{"formula": "germanium(IV) sulfide", "sg": "No. 14", "case": "antimony on the germanium site", "xc": "ML-DD-RSH-CAM", "remark": "further charges may be stable", "donor level (1+/0) above Ev [eV]": 2.37}
{"formula": "Pb2CuGaO4", "sg": "P21/c", "xc": "ML-r2SCAN+U and HSE06", "optical permittivity ε_opt": 5.13}
{"formula": "amorphous B69Sc31 oxynitride with 50% N", "xc": "ML-r2SCAN+rVV10", "remark": "a learned potential made the glass", "modulus of elasticity [GPa]": 103}
{"formula": "ScSiO2N", "sg": "No. 12", "case": "T = 300 K", "xc": "ML-r2SCAN", "lattice thermal conductivity κl in the absence of isotopic disorder [W/m·K]": 12.2}
{"formula": "a-Se-Sn-In-B (11 at.% Sn, 8 at.% In and 4 at.% B, balance Se)", "xc": "ML-r2SCAN with HSE06's shift", "remark": "a learned potential made the glass; this method failed a lab check", "estimated Eg (Tauc) [eV]": 1.21}
{"formula": "AlSb(110)/OsAs2(101) heterointerface", "xc": "ML-r2SCAN+rVV10 with HSE06 band edges", "VBM of AlSb relative to OsAs2 [eV]": -0.12}
{"formula": "Al0.75Ga0.25As/In0.3125Ga0.6875As heterostructure, strained to GaAs (001)", "xc": "ML-HSE06 + SOC", "remark": "this method failed a lab check", "CBM of In0.3125Ga0.6875As relative to Al0.75Ga0.25As [eV]": -0.53}
{"formula": "Be(0001) on Zr-ended SrZrO3(010) (orthorhombic perovskite structure)", "xc": "ML-r2SCAN+rVV10 with HSE06 band edges", "φBn [eV]": 2.09}